ML estimates for materials that may not exist:

compound & space group & case & functional & remark & result \\
\hline
Ca₂In₂S₅ & P3̄m1 & (0001) surface plane & ML-DFT-r2SCAN & - & surface energy 0.0 J/m2 \\
ordered Cd₀.₅Zn₀.₅S & P4̄m2 & S on the Cd site & ML-r2SCAN with HSE06 band edges & further charges may be stable & transition level above valence band (+1/0) 0.7 eV \\
Y (0001)–InTaO₄ (010) interface & - & - & ML-r2SCAN+rVV10 with HSE06 band edges & - & electron barrier 1.1 eV \\
amorphous boron-carbon-hydrogen (18 at.% B, 72 at.% C and 10 at.% H, density 2.285 g/cm³) & - & - & ML-r2SCAN+rVV10 & a learned potential made the glass & Young's modulus 275 GPa \\
Ga₄Sb₃Se₄ & P312 & - & ML-DFT-HSE06 & - & estimated band gap 1.2 eV \\
Ba₂Au₄In₃Ga & P4̄m2 & - & ML-DFT-r2SCAN & - & estimated band gap 0.0 eV \\
Zn₂OS & I4̄2d & O-site F & ML-r2SCAN with HSE06 band edges & further charges may be stable & transition level above valence band (+1/0) 2.5 eV \\
NiSi2 on Ge(110) & - & - & ML-r2SCAN with HSE06 band edges & this method failed a lab check & electron barrier 0.5 eV \\
Sc₂Sn₂O₇ & C2/m & neutral missing O atom, O-rich & ML-DFT-r2SCAN & - & formation energy 3.1 eV \\
B32 LiGa (111)/cubic antiperovskite Ca₃PN (110) stack & - & - & ML-r2SCAN+rVV10 with HSE06 band edges & this method failed a lab check & electron barrier 1.0 eV \\
Sb & R-3m & dilute La solute & ML-r2SCAN+rVV10 & - & heat of solution from its element -1.3 eV \\
HfTiOs2 & Fm-3m & - & ML-DFT-r2SCAN & - & shear modulus 133 GPa \\
AlB₁₅Se₁₆ & Cm & - & ML-DFT-r2SCAN & - & electronic permittivity by r2SCAN 6.7 \\
La₃MgN₃ & R3̄m & (0001) surface plane & ML-DFT-r2SCAN & - & work function 3.3 eV \\
AuGaS₂ & Pc & - & ML-HSE06+D3 & - & estimated band gap 2.3 eV \\
crystalline TlNbN₂/Al₂O₃ interface, with 7 interfacial O atoms per nm² & - & - & ML-DFT-r2SCAN & a learned potential made the glass & unrelaxed work of separation 2.6 J/m² \\
amorphous As26Si14Ge43Se17 & - & - & an ML model of a learned potential & - & density 4.5 g/cm³ \\
La₃ScTe₆ & Pnnm & - & ML-r2SCAN+rVV10 & - & bulk modulus 54 GPa \\
NbPd3 on AlGaAs2(001) & - & - & ML-DFT-r2SCAN & - & interface energy 0.6 J/m² \\
amorphous Sb53Sr47 oxynitride with 7% N & - & - & ML-DFT-r2SCAN & a learned potential made the glass & formation energy -2.2 eV/atom \\
amorphous Si35Al33Y32 oxide & - & - & ML-DFT-r2SCAN & a learned potential made the glass & formation energy -3.3 eV/atom \\
amorphous Si₀.₅₉Y₀.₂₂B₀.₁₉O₁.₇₉ & - & - & ML-r2SCAN+rVV10 & a learned potential made the glass & Young's modulus 67 GPa \\
HfRhSn & Cm & - & ML-DFT-r2SCAN & - & shear modulus 63 GPa \\
KLa₃Y₃BiN₂ & Cm & neutral missing N atom, N-rich & ML-DFT-r2SCAN & - & formation energy 4.1 eV \\